Machine-learning estimates for materials that may not exist (not first-principles results):

| formula | functional | remark | result |
|---|---|---|---|
| LaAl₀.₅Sc₀.₅O₃/KTa₀.₂₅Nb₀.₇₅O₃ heterojunction on KTa₀.₂₅Sb₀.₇₅O₃(001) | an ML model of a dielectric-dependent hybrid+SOC | this method failed a lab check | conduction band discontinuity ΔEc (positive if higher in KTa₀.₂₅Nb₀.₇₅O₃) -3.28 eV |
| β-Al1.25In0.25Ga0.5O3/β-Al0.75In0.5Ga0.75O3 on β-Al1.25In0.25Ga0.5O3(001) | an ML model of a dielectric-dependent hybrid+SOC | this method failed a lab check | conduction band discontinuity ΔEc (positive if higher in β-Al₀.₇₅In₀.₅Ga₀.₇₅O₃) -0.65 eV |
| Ba0.5Ca0.5Zr0.5Hf0.5O3/NaSbO3 on SrTiO3(001) | an ML model of a dielectric-dependent hybrid+SOC | this method failed a lab check | conduction band discontinuity ΔEc (positive if higher in NaSbO₃) -2.98 eV |
| PbSnO3/K0.5Na0.5TaO3 on PbSnO3(001) | an ML model of a dielectric-dependent hybrid+SOC | this method failed a lab check | conduction band discontinuity ΔEc (positive if higher in K₀.₅Na₀.₅TaO₃) 0.14 eV |
| PbZr0.25Sn0.75O3/Sr0.5Pb0.5ZrO3 on SrSnO3(001) | an ML model of a dielectric-dependent hybrid+SOC | this method failed a lab check | conduction band discontinuity ΔEc (positive if higher in Sr₀.₅Pb₀.₅ZrO₃) 1.03 eV |
| BaZr₀.₇₅Ti₀.₂₅O₃/Sr₀.₅Pb₀.₅SnO₃ heterojunction on KTaO₃(001) | an ML model of a dielectric-dependent hybrid+SOC | this method failed a lab check | conduction band discontinuity ΔEc (positive if higher in Sr₀.₅Pb₀.₅SnO₃) -0.34 eV |
| La₀.₅Bi₀.₅Al₀.₇₅Sc₀.₂₅O₃/Ca₀.₅Pb₀.₅SnO₃ heterojunction on Ba₀.₅Pb₀.₅Zr₀.₅Ge₀.₅O₃(001) | an ML model of a dielectric-dependent hybrid+SOC | this method failed a lab check | conduction band discontinuity ΔEc (positive if higher in Ca₀.₅Pb₀.₅SnO₃) -0.48 eV |
| BaHf₀.₅Ti₀.₅O₃/PbZr₀.₅Ti₀.₅O₃ heterojunction on PbZr₀.₅Ti₀.₅O₃(001) | an ML model of a dielectric-dependent hybrid+SOC | this method failed a lab check | conduction band discontinuity ΔEc (positive if higher in PbZr₀.₅Ti₀.₅O₃) -0.10 eV |